A fitted model's guesses for possibly hypothetical materials:

| Crystal | Symmetry | Functional | Degree of spin polarization of the current [%] |
|---|---|---|---|
| Co5Cu2Ge6B | P-421m | ML-r²SCAN | 17 |
| Fe8MoNb3 | #8 | ML-r²SCAN | -7 |
| Sr3GdO6 | Cmce | ML-r²SCAN | 95 |
| FeNi2O6Rh | #146 | ML-r2SCAN+U | 100 |
| Hf3Ni24Sb2Ti3 | #123 | ML-r²SCAN | 19 |
| Y2CuSn2 | C2/m | ML-r²SCAN | 14 |
| AgNi14Pt | #38 | ML-r²SCAN | 55 |
| Mg3Ru4Sc | #123 | ML-r²SCAN | 10 |
| Au5Mn6Pd | #71 | ML-r²SCAN | 33 |
| FeGa4Mg12Ru | #123 | ML-r²SCAN | 28 |
| Mo2RhTi5 | #55 | ML-r²SCAN | 3 |
| CrCu6Pd | #38 | ML-r²SCAN | 11 |
| Ca7Ni13 | #187 | ML-r²SCAN | 18 |
| FeHfW | #107 | ML-r²SCAN | 3 |
| CaCuTiZn | #216 | ML-r²SCAN | -15 |
| Cu5Ga6Mn | #71 | ML-r²SCAN | 30 |
| CuV7 | #166 | ML-r²SCAN | 0 |
| Cu2Fe3Mn2Pd | #36 | ML-r²SCAN | 69 |
| Co3OsIr4 | P4/mmm | ML-r²SCAN | -5 |
| Fe7Ga2La3NbSn2 | #47 | ML-r²SCAN | 36 |
| NiGaO3 | R3m | ML-r2SCAN+U | 100 |
| Co2Hf2Pd | #127 | ML-r²SCAN | 19 |
| BCo3Ir4 | #100 | ML-r²SCAN | 9 |
| CoSi2V | #164 | ML-r²SCAN | -2 |